Predictions of a model fitted to DFT

ML-hybrid DFT (HSE06) gives P₂CoO₆ (P4₂/mnm) an estimated band gap of 4.61 eV. ML-r2SCAN+rVV10 predicts that Rb₂AgCl₃F (P3̄m1) has a formation enthalpy of -1.76 eV atom⁻¹.